ML-DFT-HSE06 gives the (100) surface plane of silver metagermanate (Ag₂GeO₃) [Cmc2₁, no. 36] (from the bulk band edges) an ionization potential of 6.63 eV.

ML-DFT-r2SCAN predicts that the (001) surface plane of Cd₃Cl₂O₅Tb₂ [I4/mmm, no. 139] (from the bulk band edges) (remark: 4f levels left out) has an ionization potential of 6.76 eV.

ML-DFT-HSE06 gives the (170) surface plane of O₃Ti [Cmcm, no. 63] (from the bulk band edges) an ionization potential of 7.79 eV.

ML-r2SCAN+rVV10 predicts that the (0001) surface of TlLaTe2 [R-3m] (from the bulk band edges) has an ionization potential of 3.82 eV.

ML-DFT-HSE06 predicts that the (100) surface plane of FO₃ScZn₂ [P4/nmm, no. 129] (from the bulk band edges) has an ionization potential of 6.52 eV.

ML-DFT-HSE06 predicts that the (101) surface plane of CaFe₃₂Na₂O₄₂P₂ [I4₁/amd, no. 141] (from the bulk band edges) has an ionization potential of 4.51 eV.

ML-DFT-r2SCAN predicts that the (010) surface of LaHo3S6 [P21/m] (from the bulk band edges) (remark: 4f levels left out) has an ionization potential of 6.02 eV.

ML-DFT-HSE06 predicts that the (51-1) surface plane of As₂GdRb₃S₈ [Cc, no. 9] (from the bulk band edges) has an ionization potential of 5.78 eV.

ML-r2SCAN+U gives the (011) surface of TlPbCuSiO4 [P21/c] (from the bulk band edges) an ionization potential of 4.78 eV.

ML-DFT-r2SCAN predicts that the (010) surface plane of Ag₂Ga₈Ge₃S₂Se₁₅ [Pc, no. 7] (from the bulk band edges) has an ionization potential of 5.79 eV.

ML-r2SCAN+rVV10 gives the (40-1) surface plane of bismuth sesquioxide (Bi₂O₃) [C2/m, no. 12] (from the bulk band edges) an ionization potential of 5.14 eV.

ML-DFT-HSE06 predicts that the (10-1) surface plane of Cd₂HgMgSe₄ [Cc, no. 9] (from the bulk band edges) has an ionization potential of 6.33 eV.